amorphous As40Sb9Se31Te20 by ML-r²SCAN+D3 (remark: a learned potential made the glass) => predicted energy gap excluding band tails 1.31 eV
tetragonal Ti₂P (space group I4/mcm, #140), (1 0 1)-oriented surface by ML-RPBE => ΔE_ads(CO) at the RPBE level -2.57 eV
TaRh6Sb (space group Cmmm) by ML-r2SCAN => heat of formation -0.43 eV per atom
rhombohedral Sr₃Pd₇Ti₂ (space group R3̄m, #166) by ML-r2SCAN => plasma frequency ω_p 2.57 eV